Estimates from a network trained on simulations for possibly hypothetical materials (not first-principles results)

With ML-r2SCAN, we obtain for Sr$_{5}$Al$_{3}$F$_{19}$ [I4cm] a second-order elastic constant C$_{33}$ of 110 GPa.

With ML-r2SCAN, we obtain for Fe$_{2}$As$_{6}$PdPt$_{12}$ [P6/mmm] a second-order elastic constant C$_{33}$ of 262 GPa.

Calculations on Sr$_{6}$ZnSiGeS$_{10}$ [C2/m] with ML-r2SCAN+rVV10 yield a second-order elastic constant C$_{33}$ of 89 GPa.

With ML-r2SCAN, we obtain for MnSn$_{2}$Se$_{2}$S$_{2}$ [C2/m] a second-order elastic constant C$_{33}$ of 51 GPa.

With ML-r2SCAN, we obtain for Be$_{3}$Zn$_{3}$P$_{4}$ [Pmm2] a second-order elastic constant C$_{33}$ of 163 GPa.

Calculations on Sc$_{6}$AsTe$_{5}$ [P1] with ML-r2SCAN yield a second-order elastic constant C$_{33}$ of 108 GPa.

Calculations on Ti$_{4}$VC$_{4}$ [Imm2] with ML-r2SCAN yield a second-order elastic constant C$_{33}$ of 440 GPa.

With ML-r2SCAN, we obtain for ordered MnAl$_{0.5}$InGa$_{0.5}$Ru [P4/mmm] a second-order elastic constant C$_{33}$ of 173 GPa.

With ML-r2SCAN, we obtain for HoIn2Si2 [P-3m1] a second-order elastic constant C$_{33}$ of 100 GPa.

With ML-r2SCAN, we obtain for Ni$_{4}$B$_{2}$RuRh$_{2}$ [P6/mmm] a second-order elastic constant C$_{33}$ of 399 GPa.

Calculations on TiNbSe$_{4}$ [P2/m] with ML-r2SCAN+rVV10 yield a second-order elastic constant C$_{33}$ of 50 GPa.

Calculations on Ca$_{2}$TiO$_{4}$ [Pnma] with ML-r2SCAN yield a second-order elastic constant C$_{33}$ of 161 GPa.

Calculations on Y$_{2}$ScRhAl$_{3}$Ge$_{2}$ [Amm2] with ML-r2SCAN yield a second-order elastic constant C$_{33}$ of 202 GPa.

With ML-r2SCAN+rVV10, we obtain for YMgInSe$_{3}$ [Cmcm] a second-order elastic constant C$_{33}$ of 70 GPa.

With ML-r2SCAN, we obtain for TiLi$_{2}$ [I4/mmm] a second-order elastic constant C$_{33}$ of 61 GPa.

With ML-r2SCAN, we obtain for CuZnIn [I4/mmm] a second-order elastic constant C$_{33}$ of 136 GPa.